Machine-learning estimates for real and hypothetical materials (not simulated directly):

compound, space group, system, method, result
Zr3Cu4Si4, Immm, (121) surface plane, ML-RPBE, DFT-RPBE adsorption energy E_ads of O -1.4 eV
CrHfTiO7, P-1, (221) surface, an ML model of the study of adsorption in HSE06+D4 (starting from r2SCAN's structures), E_ads(O) from HSE06+D4 3.3 eV
LaNi2Sn, Pmma, (001) surface plane, ML-RPBE, DFT-RPBE adsorption energy E_ads of C 3.4 eV
Cs3TlSb2, C2/m, (100) surface, an ML model of the study of adsorption in HSE06+D4 (starting from r2SCAN+rVV10's structures), E_ads(O) from HSE06+D4 0.5 eV
CdCoS2, I-42d, (110) surface plane, ML-RPBE, DFT-RPBE adsorption energy E_ads of H 0.7 eV
NdInVN3, P4/nmm, (113) surface plane, an ML model of the study of adsorption in HSE06+D4 (starting from r2SCAN's structures), energy of adsorption of H2O from the D4-corrected HSE06 hybrid functional -0.9 eV
TiMoSi2, Pmc21, (010) surface, "ML-BEEF-vdW, on RPBE's structures", adsorption energy ΔE_O calculated with the BEEF-vdW functional -1.2 eV
In2TiTa2S6, C2/m, (100) surface plane, ML-RPBE, DFT-RPBE adsorption energy E_ads of N 1.2 eV